Rh2Cu2W [P4/mbm] was studied in ML-r2SCAN, where its product of electrical resistivity ρ and carrier mean free path λ equals 10 ×10⁻¹⁶ Ω m².

Within ML-r2SCAN, Ta6Mn4NbNiPt [Fmmm] is found to have a product of electrical resistivity ρ and carrier mean free path λ of 20 ×10⁻¹⁶ Ω m².

Within ML-r2SCAN, Ta5GaSi2 (tantalum gallium silicide) [I4/mcm] is found to have a product of electrical resistivity ρ and carrier mean free path λ of 33 ×10⁻¹⁶ Ω m².

intermetallic La3FeAu [C2/m] was studied in ML-r2SCAN, where its product of electrical resistivity ρ and carrier mean free path λ equals 30 ×10⁻¹⁶ Ω m².

ZrAlGa [P31m] was studied in ML-r2SCAN, where its product of electrical resistivity ρ and carrier mean free path λ equals 43 ×10⁻¹⁶ Ω m².

Within ML-r2SCAN, intermetallic Sc5Ni2Pd [I4/mcm] is found to have a product of electrical resistivity ρ and carrier mean free path λ of 24 ×10⁻¹⁶ Ω m².

Within ML-r2SCAN, intermetallic VRh3 [Pm-3m] is found to have a product of electrical resistivity ρ and carrier mean free path λ of 9 ×10⁻¹⁶ Ω m².

Ta3Mn3InGa4Rh6 [C2/m] was studied in ML-r2SCAN, where its product of electrical resistivity ρ and carrier mean free path λ equals 35 ×10⁻¹⁶ Ω m².

Within ML-r2SCAN, HfFeAl5 [P4/mmm] is found to have a product of electrical resistivity ρ and carrier mean free path λ of 19 ×10⁻¹⁶ Ω m².

La3MnCr2As7 (lanthanum manganese chromium arsenide) [P-43m] was studied in ML-r2SCAN, where its product of electrical resistivity ρ and carrier mean free path λ equals 35 ×10⁻¹⁶ Ω m².

Fe2Rh5Pd [I4/mmm] was studied in ML-r2SCAN, where its product of electrical resistivity ρ and carrier mean free path λ equals 8 ×10⁻¹⁶ Ω m².

Within ML-r2SCAN, intermetallic MgZrPt6 [P4/mmm] is found to have a product of electrical resistivity ρ and carrier mean free path λ of 11 ×10⁻¹⁶ Ω m².